Properties predicted by machine learning for known or invented materials (not first-principles results)

We ran ML-r2SCAN+rVV10 on Sr (111) on SnO<sub>2</sub> (101) (rutile type) (remark: this method failed a lab check) and found that its work of separation is 3.1 J/m². We ran ML-r2SCAN+rVV10 on TiAl (101) on CaWO<sub>4</sub> (112) (scheelite type) (remark: this method failed a lab check) and found that its work of separation is 1.3 J/m². We ran ML-r2SCAN+rVV10 on Ce (001) on MgWO<sub>4</sub> (−111) (wolframite type) (remark: this method failed a lab check) and found that its work of separation is 2.2 J/m². We ran ML-r2SCAN+rVV10 on Sn (100) on La<sub>2</sub>SiO<sub>5</sub> (100) (X1 oxyorthosilicate type) (remark: this method failed a lab check) and found that its work of separation is 0.7 J/m². When Cu<sub>3</sub>Au (111) on NiGe (210) (MnP type) is calculated with ML-r2SCAN+rVV10 (remark: this method failed a lab check), the work of separation is 2.4 J/m². When Ni (001) on W<sub>2</sub>C (101) (ζ-Fe2N type) is calculated with ML-r2SCAN+rVV10 (remark: this method failed a lab check), the work of separation is 4.5 J/m². We ran ML-r2SCAN+rVV10 on TiN (001) on PtCoO<sub>2</sub> (01−12) (delafossite type) (remark: this method failed a lab check) and found that its work of separation is 2.2 J/m². When Pb (001) on SiO<sub>2</sub> (001) (α-cristobalite structure) is calculated with ML-r2SCAN+rVV10 (remark: this method failed a lab check), the work of separation is 1.0 J/m². When Al<sub>3</sub>Sc (111) on Mo-terminated MoC (0001) (tungsten carbide type) is calculated with ML-r2SCAN+rVV10 (remark: this method failed a lab check), the work of separation is 3.8 J/m². We ran ML-r2SCAN+rVV10 on Hf (0001) on Mg-terminated MgB<sub>2</sub> (0001) (aluminium diboride type) (remark: this method failed a lab check) and found that its work of separation is 3.0 J/m². We ran ML-r2SCAN+rVV10 on AgMg (110) on Co-terminated CoSi (111) (FeSi type) (remark: this method failed a lab check) and found that its work of separation is 2.4 J/m². We ran ML-r2SCAN+rVV10 on Bi(0001) on Y2O3(110) (bixbyite structure) (remark: this method failed a lab check) and found that its work of separation is 0.5 J/m².